Machine-learning estimates, not calculations

crystal; theory; remark; work of separation [J/m²]
Ag(100) (Fm-3m) on a ZrSi2(001) (Cmcm) substrate; ML-r2SCAN+rVV10; -; 2.1
ScAl3(110) (Pm-3m) on a BP(110) (F-43m) substrate; ML-r2SCAN+rVV10; this method failed a lab check: work of separation; 2.3